Within ML-r²SCAN+rVV10, the monoclinic Pt3Si(11-1)/cubic NbIr3(111) interface is found to have a contact potential difference Φ(Pt3Si) − Φ(NbIr3) of 0.1 eV.
K2H2Po (C2/c) was studied in ML-r²SCAN+rVV10 shifted to the HSE06 gap, where its refractive index in the long-wavelength limit equals 2.0.